Estimated by a model fitted to DFT

Formula & Method & Work of separation (WoS) [J m-2] \\
\hline
BaSiF6 (11-20) [R-3m]/TlBiS2 (0001) [R-3m] interface & ML-estimated r2SCAN+rVV10 & 0.22 \\